1. La solute in Mo at 700 K: ML-r2SCAN GB segregation free energy -2.15 eV